compound & symmetry & system & method & remark & result \\
\hline
BaCaFe$_6$Si$_4$ & P2$_1$2$_1$2$_1$ & - & ML-r2SCAN & - & lowest plasmon 15 eV \\
PH$_{17}$C$_{14}$NO$_3$ & P$\bar{1}$ & - & ML-r2SCAN+rVV10 & - & volume 9.0 Å³/atom \\
ZrPtGa & P$\bar{6}$2m & - & ML-r2SCAN & - & interband ε2 (0.75 eV) 13 \\
Sc$_9$Ti$_{11}$Si$_{12}$ & P$\bar{6}$2m & - & ML-r2SCAN & - & least unscreened plasma energy over polarisations 1.4 eV \\
La$_6$Sb$_5$O & C2/m & - & ML-r2SCAN+rVV10 & probably metallic, and in good metals electrons carry most of the heat & minimum lattice thermal conductivity 0.48 W/(m K) \\
Zn$_4$Cu$_7$Ir$_4$Rh$_4$Au & P$\bar{4}$2m & - & ML-r2SCAN & - & reflectance (450 nm) 58 % \\
S$_{16}$H$_8$O$_3$ & P$\bar{1}$ & - & ML-HSE06 & - & predicted least direct gap 3.6 eV \\
K$_2$ZnSnPo$_2$S$_2$ & P3m1 & - & ML-r2SCAN & - & birefringence 0.80 \\
HfSnTa4O8P4 & P21 & - & ML-HSE06 & - & predicted least direct gap 1.4 eV \\
monoclinic Cs6K3La4PrTe12Se2 & C2/m, #12 & - & ML-r2SCAN+rVV10 & - & volume 41 Å³/atom \\
LaTbTi$_4$ & P2$_1$/m & - & ML-r2SCAN & - & reflectance (650 nm) 60 % \\
RaLa$_4$ON$_4$ & I4/m & - & ML-r2SCAN & - & electron mass (in the ab plane) 0.3 m_e \\
ZnMg$_2$F$_6$ & P4$_2$/mnm & - & ML-r2SCAN+U & - & gap slope with pressure 34 meV/GPa \\
Sc$_5$Cu$_2$Bi$_2$ & Cmce & - & ML-r2SCAN & - & mean interband ε2 from 800 to 2500 nm 31 \\
Ca$_2$MnTaO$_6$ & P2$_1$/c & - & ML-r2SCAN+U & - & distance to the next conduction band of its spin 0.2 eV \\
Ca$_2$GeBiP & P2$_1$/m & - & ML-r2SCAN+rVV10 & - & Debye temperature 210 K \\
NiPtCuTe & F$\bar{4}$3m & - & ML-r2SCAN & probably metallic, and in good metals electrons carry most of the heat & minimum lattice thermal conductivity 0.57 W/(m K) \\
Mn3GaC & Pm-3m & - & ML-r2SCAN & - & Debye temperature of the mean phonon frequency 516 K \\
Hg0.4375Mg0.5625Te/In0.3125Ga0.6875As on GaAs0.625Sb0.375(001) & - & - & ML-HSE06+SOC & - & predicted second layer's gap 0.7 eV \\
Mo3AuC & Pm-3m & - & ML-r2SCAN & - & lead of parallel spins over the best other order 2 meV per magnetic atom \\
lead fluoride & I4/mmm & - & ML-r2SCAN+SOC & - & valence spin splitting 0.0 meV \\
Al$_4$PAs$_3$ & P$\bar{4}$3m & at 300 kelvin & ML-r2SCAN+rVV10 & - & median free path (heat carriers) 397 nm \\
Be$_5$S$_3$Se$_2$ & I$\bar{4}$m2 & point defect Se$_{i}$, Δμ at the growth limit of lowest defect ΔH$_f$ & ML-r2SCAN with HSE06 band edges & further charges may be stable & formation energy with Fermi level at valence band top (charge 0) 4.1 eV \\
Y$_2$CuAu$_3$ & Fmmm & - & ML-r2SCAN & - & interband ε2 (3 eV) 7.0 \\